Neural-network predictions.

Formula & Space group & Method & Result \\
\hline
La2Pt2O5S2 & C2/m & ML-HSE06 & electronic part of the relative permittivity (εel) 5.92 \\
Li₂BeSnSe₄ & I-4, tetragonal & ML-r²SCANh & electronic part of the relative permittivity (εel) 5.30 \\
Ba₆MnSi₃SeO₁₅ & P-1, triclinic & ML-r²SCAN0 & electronic part of the relative permittivity (εel) 3.00 \\
SrGeTeS₄O₂ & I4/mcm, tetragonal & ML-HSE06 & electronic part of the relative permittivity (εel) 4.97 \\
TiH3NH3AsO2·H2O & P21 & ML-r²SCAN and r²SCAN+rVV10 & electronic part of the relative permittivity (εel) 3.68 \\
Sb₂Cl₄ & P2₁/c, monoclinic & ML-r2SCAN & r2SCAN-calculated ε_inf 4.81 \\
Ag2HgGeSe3S & P1 & ML-r2SCAN & r2SCAN-calculated ε_inf 8.8 \\
Rb₆Si₃Te₁₃O₄₅ & Cmcm, orthorhombic & ML-r2SCAN & electronic part of the relative permittivity (εel) 3.73 \\